ML-r2SCAN meta-GGA gives the (100) surface of CaMgPt2As2 in Pmc21 a γ_surf of 0.9 J m⁻².

ML-r2SCAN meta-GGA gives an amorphous SiO2/HfO2 gate stack with 3.6×10¹⁴ cations/cm² in its 50% Ba–50% U oxide dipole layer (remark: a learned potential made the glass; this method failed a lab check; the HfO2 is largely crystalline) a shift in threshold voltage of -0.60 V.

ML-r2SCAN meta-GGA predicts that Ti11Nb3Al8Pt7Rh7 in F-43m has a Drude plasma energy ħΩ_p of 1.5 eV.

ML-DD-RSH-CAM gives P_In in ordered InAs0.5P0.5 in P-4m2 (remark: further charges may be stable) an acceptor ionization energy (0/-) of 1.4 eV.